Predictions of a model fitted to DFT for real and hypothetical materials (not calculations):

La (001) bonded to Ga2O3 (01−12) (corundum type) by ML-r2SCAN+rVV10 with HSE06 band edges => electron barrier height 0.3 eV
Li (110) bonded to paratellurite-type TeO2 (100) by ML-r2SCAN+rVV10 with HSE06 band edges => electron barrier height 1.4 eV
Os (0001) bonded to SrO-terminated cubic perovskite-type SrTiO3 (001) by ML-r2SCAN+rVV10 with HSE06 band edges => electron barrier height 1.7 eV
CuAu(101) on MgWO4(010) (wolframite structure) by ML-r2SCAN+rVV10 with HSE06 band edges => electron barrier height 1.2 eV